Estimated by a model fitted to DFT

{"formula": "beta-SiC", "case": "Be on Si's site next to Ga on C's site", "xc": "ML-estimated HSE06", "remark": "shallow levels aren't counted", "ε(0/-1) above the valence band maximum [eV]": 1.19}
{"formula": "monoclinic ZrO2", "case": "In in place of one Zr atom next to a Zn atom occupying a Zr site", "xc": "ML-HSE06", "remark": "shallow levels aren't counted", "-1/-3 ionization level above the VBM [eV]": 1.62}
{"formula": "HfO2", "sg": "Pca21", "case": "O vacancy next to interstitial Cr", "xc": "ML-predicted HSE06", "remark": "shallow levels aren't counted", "location of ε(+4/+3) above the valence band edge [eV]": 2.59}
{"formula": "wurtzite GaN", "sg": "P63mc", "case": "As_Ga substitutional defect paired with Al occupying one Ga site at nearest-neighbour distance", "xc": "estimated HSE06", "remark": "shallow levels aren't counted", "energy of the +2/0 transition above the valence band top [eV]": 2.47}
{"formula": "α-Al2O3", "case": "B_Al-H_i pair", "xc": "estimated HSE06", "remark": "shallow levels aren't counted", "(-1/-3) level measured from the valence band maximum [eV]": 7.7}
{"formula": "β-Ga2O3", "sg": "C2/m", "case": "Ca_Ga-Mg_Ga complex", "xc": "ML-predicted HSE06", "remark": "shallow levels aren't counted", "transition level above valence band (-1/-2) [eV]": 1.47}